Predictions of a model fitted to DFT for real and hypothetical materials (not first-principles results)

| compound | functional | remark | mass density ρm [g/cm³] |
|---|---|---|---|
| glassy P37Sb32S22Te9 | ML-r2SCAN+rVV10 | a learned potential made the glass | 4.4 |